# Learned estimates of DFT results for known or invented materials (not first-principles results)

ordered Mg0.5Zn0.5Te in Cm, (0 1 0) surface, from the bulk band edges by ML-r²SCAN+rVV10 -> IP 5.72 eV
cubic FeSe2, (1 1 1) surface, from the bulk band edges by ML-r²SCAN -> IP 6.11 eV
AlLiSiAs2 in R3m, (0001) surface, from the bulk band edges by ML-r²SCAN -> IP 3.08 eV
ReSeS in P-1, (2-10) surface, from the bulk band edges by ML-HSE06 -> IP 5.57 eV
MgLu2Se4 in Fd-3m, (110) surface, from the bulk band edges by ML-r²SCAN -> IP 6.19 eV
MoO(AsO4) in P4/n, (001) surface, from the bulk band edges by ML-HSE06 -> IP 8.05 eV
MgCaH4 in P-31m, (10-10) surface, from the bulk band edges by ML-r²SCAN -> IP 4.26 eV
In2Pb2O7 in C2/m, (001) surface, from the bulk band edges by ML-HSE06 -> IP 8.34 eV
MgSO3·5H2O in P-1, (1 0 0) surface, from the bulk band edges by ML-HSE06 -> IP 7.68 eV
Sn6Ti3Ge4O20 in I41/a, (0 0 1) surface, from the bulk band edges by ML-HSE06 -> IP 5.90 eV
SnGa2Te in I-42d, (1 0 2) surface, from the bulk band edges by ML-HSE06 -> IP 4.72 eV
C20H26O16Zn2 in P-1, (1 0 0) surface, from the bulk band edges by ML-r²SCAN+rVV10 -> IP 6.18 eV
TiNd2S5 in Pnma, (0 0 1) surface, from the bulk band edges by ML-r²SCAN (remark: 4f levels left out) -> IP 5.93 eV
NpNaO3 in Cc, (0 1 0) surface, from the bulk band edges by ML-r²SCAN+U -> IP 4.74 eV
YP3S6 in P21/m, (1 0 0) surface, from the bulk band edges by ML-HSE06 -> IP 5.66 eV
SrNbO4 in I41/a, (001) surface, from the bulk band edges by ML-HSE06 -> IP 7.93 eV